the Al (001)/SiO2 (111) (α-cristobalite structure) interface was studied in ML-r2SCAN+rVV10 with HSE06 band edges, where its n-type Schottky barrier equals 4.20 eV. the TiN (001)/CaTiO3 (001) (orthorhombic perovskite type) interface was studied in ML-r2SCAN+rVV10 with HSE06 band edges, where its n-type Schottky barrier equals 0.07 eV. the Au (001)/AlN (11−20) (wurtzite type) interface was studied in ML-r2SCAN+rVV10 with HSE06 band edges, where its n-type Schottky barrier equals 3.32 eV. the Pt (111)/KBr (001) (rock salt type) interface was studied in ML-r2SCAN+rVV10 with HSE06 band edges, where its n-type Schottky barrier equals 3.06 eV.